Estimates for ideal, clean interfaces

P63/mmc BaAgSb(0001) on F-43m AlAs(111)A | surrogate r2SCAN+rVV10 | work of separation 0.6 J/m2
film of AlGaAs2 (112) (P-4m2) [zincblende (110)] on AlInN2 (100) (Pmc21) [wurtzite (11-20)] | surrogate r2SCAN+rVV10 | work of separation 1.5 J/m2
film of TbZn (100) (Pm-3m) on V2AlC (0001) (P63/mmc) | surrogate r2SCAN+rVV10 | work of separation 3.9 J/m2
film of TaAs (101) (I41md) on TaP (101) (I41md) | surrogate r2SCAN+rVV10 | work of separation 3.8 J/m2